Rough figures, taken from calculations and perturbed at random

In0.5Ga0.5As, with In and Ga in alternate (001) planes (the real alloy is mostly random), Sn on In's site next to Zn on Ga's site; approximate HSE06; charge-neutral pair binding energy 0.67 eV
4H-SiC [P63mc], Cl on the C site; approximate HSE06; E(+2/+1) − E_VBM 1.9 eV